# Values estimated by a neural network

Formula  Symmetry  Case  Theory  Remark  Result
SnSeS in bilayer form  -  -  ML-r2SCAN+rVV10  this method failed a lab check  work of separation 0.25 J/m²
tetragonal BaPt3In4  No. 123  -  ML-r²SCAN  -  shear modulus 24 GPa
LaSc0.25In0.75O3/La0.5Bi0.5Lu0.5Y0.5O3 on Ba0.5Sr0.5Hf0.25Sn0.75O3(001)  -  -  an ML model of a dielectric-dependent hybrid + SOC  this method failed a lab check  hole barrier from the first layer into the second -0.8 eV
F-43m ErNiSb (110) on top of R-3m NaInSe2 (10-14)  -  -  ML-r2SCAN+rVV10  this method failed a lab check  work of separation 1.1 J/m²
Al4As3Sb  P-43m  Sb on As's site, in the growth that favours it most  ML-r2SCAN with HSE06 band edges  further charges may be stable  formation energy with Fermi level in mid gap 0.0 eV
I4_1/a NbO2 (101)/Pnnm FeAs2 (010)  -  -  ML-r2SCAN+rVV10 with HSE06 band edges  -  valence offset (film less substrate) 0.0 eV
Pb4NiO6  R-3c  (10-11) surface, from the bulk band edges  ML-HSE06  -  ionization potential 5.4 eV
cubic Ti6CrAl  No. 200  (110) surface plane  ML-r²SCAN  -  work function 3.5 eV
Fm-3m NaBr (100) on top of F-43m BP (110)  -  -  ML-r2SCAN+rVV10  this method failed a lab check  work of separation 0.2 J/m²
a-(Al2O3)0.46(SiO2)0.54  -  -  ML-r²SCAN  a learned potential made the glass  estimated gap with tail states 4.4 eV
hexagonal Tb6CoBi2  No. 189  -  ML-r²SCAN  -  shear modulus 32 GPa
R-3m KErTe2 (0001) on top of Fm-3m CaF2 (110)  -  -  ML-r2SCAN+rVV10  this method failed a lab check  work of separation 0.4 J/m²
ML BiOCl contacted by Sn (100)  -  -  ML-r2SCAN+rVV10  -  unrelaxed work of separation 0.3 J/m²
orthorhombic ZrTc4Ge2  No. 65  (110) surface plane  ML-r²SCAN  -  surface energy 2.0 J/m²
diamond (111) with a ScNi2 overlayer  -  -  ML-r²SCAN  -  interface energy 2.9 J/m²
CoPt on amorphous ZrO2, with 4.5 O/nm² at the interface  -  -  ML-r²SCAN  a learned potential made the glass  unrelaxed work of separation 2.5 J/m²